Surrogate-model predictions

crystal; functional; remark; work of separation [J m⁻²]
CaIn2P2(0001)/TaVO5(010); estimated r2SCAN+rVV10; -; 1.18
ditantalum boride (001)/AgIn5Se8(001); estimated r2SCAN+rVV10; this method failed a lab check: work of separation; 2.87
nickel disilicide (111)/indium germanate (010); estimated r2SCAN+rVV10; this method failed a lab check: work of separation; 1.96
hafnium diboride (0001)/RuGa2(001); estimated r2SCAN+rVV10; this method failed a lab check: work of separation; 4.75
hafnium diselenide (0001)/NaInS2(10-11); estimated r2SCAN+rVV10; -; 0.23
Cmcm ScGe(001) on I4/mmm La2BiO2(101); estimated r2SCAN+rVV10; -; 1.4
F-43m AlP(110) on R-3m Bi2Te2Se(0001); estimated r2SCAN+rVV10; -; 0.29
Ti2AlC(0001)/copper zinc germanium selenide (103); estimated r2SCAN+rVV10; this method failed a lab check: work of separation; 3.36